At the ML-r²SCAN+U level, Ca(VO)₂(YO₄)₂ (P2₁/c, no. 14) shows a frequency of the highest longitudinal optical (LO) mode at the Γ point of 1091 cm⁻¹. According to ML-r²SCAN, BaCS₃ (Pnma, no. 62) has a frequency of the highest longitudinal optical (LO) mode at the Γ point of 1084 cm⁻¹. According to ML-r²SCAN+rVV10, Ca₄SnSe₅ (I4, no. 79) has a frequency of the highest longitudinal optical (LO) mode at the Γ point of 252 cm⁻¹. At the ML-r²SCAN+rVV10 level, HgCd3Te4 (P-4m2) shows a frequency of the highest longitudinal optical (LO) mode at the Γ point of 163 cm⁻¹. At the ML-r²SCAN level, B2SiO5 (P21/c) shows a frequency of the highest longitudinal optical (LO) mode at the Γ point of 1468 cm⁻¹. According to ML-r²SCAN, Sm2Sr(SO4)2(TeO3)2 (P-1) has a frequency of the highest longitudinal optical (LO) mode at the Γ point of 1207 cm⁻¹. At the ML-r²SCAN level, LiCdVO₄ (Cmcm, no. 63) shows a frequency of the highest longitudinal optical (LO) mode at the Γ point of 939 cm⁻¹. According to ML-r²SCAN, MgYAgSe2S (Cmcm) has a frequency of the highest longitudinal optical (LO) mode at the Γ point of 320 cm⁻¹. According to ML-r²SCAN, Th₂TaNbO₉ (C222₁, no. 20) has a frequency of the highest longitudinal optical (LO) mode at the Γ point of 892 cm⁻¹. At the ML-r²SCAN level, Sr₂Cd(BO₃)₂ (C2/m, no. 12) shows a frequency of the highest longitudinal optical (LO) mode at the Γ point of 1362 cm⁻¹. According to ML-r²SCAN+rVV10, CaI2 (Pbca) has a frequency of the highest longitudinal optical (LO) mode at the Γ point of 212 cm⁻¹. At the ML-r²SCAN level, CdVO₃Br (Pnma, no. 62) shows a frequency of the highest longitudinal optical (LO) mode at the Γ point of 1034 cm⁻¹. At the ML-r²SCAN+rVV10 level, Ga₄AsP₃ (P-43m, no. 215) shows a frequency of the highest longitudinal optical (LO) mode at the Γ point of 386 cm⁻¹. At the ML-r²SCAN level, Be₂C (Fm-3m, no. 225) shows a frequency of the highest longitudinal optical (LO) mode at the Γ point of 978 cm⁻¹. According to ML-r²SCAN, Li₄Ba₃(AsO₄)₃Cl (P2₁/m, no. 11) has a frequency of the highest longitudinal optical (LO) mode at the Γ point of 897 cm⁻¹. According to ML-r²SCAN, TlHgAlF₆ (Imma, no. 74) has a frequency of the highest longitudinal optical (LO) mode at the Γ point of 677 cm⁻¹. At the ML-r²SCAN+rVV10 level, Ag₂SrSnTe₄ (I-4, no. 82) shows a frequency of the highest longitudinal optical (LO) mode at the Γ point of 187 cm⁻¹. According to ML-r²SCAN+rVV10, AgBiTe₂ (Pmn2₁, no. 31) has a frequency of the highest longitudinal optical (LO) mode at the Γ point of 149 cm⁻¹. At the ML-r²SCAN level, CdSc₂S₄ (Im-3m, no. 229) shows a frequency of the highest longitudinal optical (LO) mode at the Γ point of 381 cm⁻¹. According to ML-r²SCAN, SrAs₂O₆ (P6₃/mcm, no. 193) has a frequency of the highest longitudinal optical (LO) mode at the Γ point of 773 cm⁻¹. At the ML-r²SCAN+rVV10 level, Al₂SbAs (I-42d, no. 122) shows a frequency of the highest longitudinal optical (LO) mode at the Γ point of 373 cm⁻¹. At the ML-r²SCAN level, Zn₃P₂Se₈ (P-4n2, no. 118) shows a frequency of the highest longitudinal optical (LO) mode at the Γ point of 448 cm⁻¹. At the ML-r²SCAN level, Hf2ZnCu2NiPtO9 (Imma) shows a frequency of the highest longitudinal optical (LO) mode at the Γ point of 735 cm⁻¹. According to ML-r²SCAN+rVV10, Be₃Cd₃Te₂Se₂SO (Pccm, no. 49) has a frequency of the highest longitudinal optical (LO) mode at the Γ point of 761 cm⁻¹.